monoclinic CsHTeOF₄ (P2₁); ML-r2SCAN; hole Fröhlich parameter α_h 20.9
tetragonal YCr₂Si₂C (P4/mmm); ML-r2SCAN; Pugh's ductility index (B/G) 1.44